ML-DFT (r2SCAN) predicts that Au₄Cu₂Sr (space group I4/mmm, #139) has a shear modulus of 24.9 GPa.